ZrIr2/6H-SiC(000-1) was studied in ML-r²SCAN with HSE06 band edges (remark: this method failed a lab check), where its electron barrier equals 0.98 eV.
Within ML-DFT-r2SCAN, Sc2SnBPt6 (space group P1, #1) is found to have a bulk modulus of 178 GPa.
amorphous Al38.9Ba6.9O32N22.2 was studied in ML-r²SCAN+rVV10 (remark: a learned potential made the glass), where its formation energy equals -2.40 eV/atom.
Within ML-r²SCAN+rVV10, HgRh2O4 (space group Fd-3m) is found to have a bulk modulus of 193 GPa.
Mg5Pd10Si16 (space group F-43m, #216) was studied in ML-r²SCAN, quasi-harmonic to first order, where its mean linear thermal expansion at 300 K by r2SCAN equals 10.3 10⁻⁶/K.
Within ML-r²SCAN with HSE06's shift, amorphous Al25.4Ca22.5O34.9N17.2 (remark: a learned potential made the glass; this method failed a lab check) is found to have a predicted Tauc gap of 3.87 eV.
Within ML-DFT-PBEsol, ZnIn8O8 (space group Fm-3m, #225) is found to have a formation energy of -1.19 eV/atom.
CuPd(110) on LaAlO3(10−14) (rhombohedral perovskite structure) was studied in ML-r²SCAN+rVV10 (remark: this method failed a lab check), where its work of separation equals 1.38 J/m².
Within ML-DFT-r2SCAN, Al on amorphous SiO2 (remark: a learned potential made the glass) is found to have a unrelaxed work of separation of 0.86 J/m².
The (011) face of MoCo2Si4 (space group Immm, #71) was studied in ML-DFT-r2SCAN, where its work function equals 4.80 eV.
Sc5Sr4Au (space group P4/mmm, #123) was studied in ML-DFT-r2SCAN, where its predicted band gap equals 0.00 eV.
CaNi6Zn6 (space group Immm, #71) was studied in ML-DFT-r2SCAN, where its bulk modulus equals 130 GPa.
Within ML-r²SCAN+rVV10 with HSE06 band edges, the Li(110)–In2O3(0001) (corundum structure) interface is found to have an electron barrier of -0.73 eV.
Within an ML model of the study of adsorption in HSE06 (starting from r²SCAN's structures), the (001) face of TiNi2Zn (space group Pmmn, #59) is found to have an adsorption energy of N by HSE06 of -0.96 eV.
Within ML-DFT-r2SCAN, LuY2TaO7 (space group Cmcm, #63) is found to have a shear modulus of 98 GPa.
Ba3GeSe4 (space group Pmn21) was studied in ML-r²SCAN+rVV10, where its mean electron effective mass equals 0.60 m_e.
YMg3Ga3Rh6 (space group Pmc2_1, #26) was studied in ML-DFT-r2SCAN, where its formation energy equals -0.72 eV/atom.
the Nb2O5/InAlAs2 heterojunction was studied in ML-r²SCAN with hybrid band edges (remark: a learned potential made the glass; this method failed a lab check), where its electron barrier equals 0.29 eV.
CaSi/4H-SiC(000-1) was studied in ML-r²SCAN with HSE06 band edges (remark: this method failed a lab check), where its electron barrier equals 2.42 eV.
Within ML-r²SCAN+U, CaSb2O4 (space group P2_1/m, #11) is found to have a predicted band gap of 2.68 eV.
Na10Lu10O19 (space group Imm2, #44) was studied in ML-DFT-r2SCAN, where its electronic permittivity by r2SCAN equals 3.76.
Within ML-DFT-r2SCAN, Sc5GaNi3Sn2S6 (space group Pnnm, #58) is found to have a formation energy of -1.38 eV/atom.
Within ML-r²SCAN with HSE06 band edges, the Bi_S defect in LiBiS2 (space group R-3m, #166) (under the most favorable growth conditions for the defect) (remark: further charges may be stable) is found to have a formation energy with Fermi level in mid gap of 1.63 eV.
Within ML-r²SCAN+rVV10, CrO2(110) on Nb3S4(11-20) (remark: this method failed a lab check) is found to have a work of separation of 1.75 J/m².
Within ML-DFT-HSE06, SmRh3(AlO3)4 (space group R32) is found to have an electronic permittivity of 4.78.
Sc3N2 (space group Immm, #71) was studied in ML-DFT-r2SCAN, where its plasma frequency equals 3.49 eV.
The (100) face of RbInCl2F2 (space group P4/mmm, #123) (from the bulk band edges) was studied in ML-r²SCAN+rVV10, where its ionization energy equals 7.66 eV.
Within ML-r²SCAN+rVV10 with HSE06 band edges, Te on Al's site in Al2GeTe (space group I-42d) (remark: further charges may be stable) is found to have a transition level above valence band (+1/0) of 0.31 eV.
Cs3Rb9SrCa3Br20 (space group Pmma) was studied in ML-DFT-HSE06, where its electronic permittivity equals 2.59.
Li2TlVS2O6F5 (space group C2) was studied in ML-DFT-r2SCAN, where its shear modulus equals 13.4 GPa.
Within ML-DFT-r2SCAN, a dilute In solute in Sn (elemental tin) (space group I4_1/amd, #141) is found to have a heat of solution from its element of 0.16 eV.
Within ML-DFT-r2SCAN, Tb2ZnCdS5 (space group P2_1/m, #11) is found to have a formation energy of -1.70 eV/atom.